These calculated values have been blurred a little, so none is exact.

The unrelaxed interfacial separation energy per unit area that approximate r²SCAN assigns to the interface between crystalline Ta3ZrC4 and amorphous ZrO2, with 2 O/nm² at the interface (remark: a learned potential made the glass) is about 4.36 J m-2.
With the approximate r²SCAN functional, the grain boundary segregation free energy for S solute in Au at 600 K works out to -0.50 eV.
Approximate HSE06 puts the metastable (-/2-) defect level below the bottom of the conduction band for the Ca–H complex (Ca(Al)–H(i)) in α-Al2O3 at 3.38 eV.
The table lists the approximate HSE06 peak energy of the highest guest-atom jump for diffusion of Al-site Ge via Al vacancies in zincblende AlAs (F-43m, No. 216, doubly negative) as 2.17 eV.
Going by approximate PBE0, the (-/4-) defect level above the top of the valence band for the Hf–vacancy complex (Hf(Si)–Vac(Si)) in α-quartz SiO2 (P3221, No. 154) (remark: the host may rearrange around Hf_Si–v_Si(-1); Hf_Si–v_Si(-4) can rearrange into a lower defect; Hf_Si–v_Si(-4) has rearranged away from the named sites; Hf_Si–v_Si(-4) may not be converged; Hf_Si–v_Si can rearrange into a lower defect) should be 5.99 eV.
We consider Al on Si's site next to Al on Si's site in diamond cubic Si (Fd-3m), for which the approximate HSE06 binding energy (isolated defects minus complex) for neutral pair from neutral constituents is 0.8 eV.
Within the approximate HSE06 approximation, the (0/2-) defect level above the top of the valence band for the Y–Li complex (Y(Hf)–Li(i)) in monoclinic HfO2 (P21/c, No. 14) (remark: some electrons of Y_Hf–Li_i(-2) may be the host's own) takes the value about 5.54 eV.
The VBO (CsBr − CaF2) for a CsBr(110) [Pm-3m]/CaF2(110) [Fm-3m] junction, according to approximate r2SCAN+rVV10 with HSE06 band edges, is about 1.72 eV.
If approximate HSE06 is used for diffusion of Zn-site Cu via Zn vacancies in zincblende ZnS (F-43m, No. 216, triply negative) (remark: The guest and the vacancy have formal charges of one sign, so they may repel, and be kept together only by the definition), the resulting migration barrier for 3D diffusion is about 1.58 eV.
Density functional theory with approximate HSE06 with spin–orbit coupling puts the VBO (AlP − In0.1875Al0.8125As) for an AlP/In0.1875Al0.8125As heterostructure on GaAs(110) at -0.6 eV.
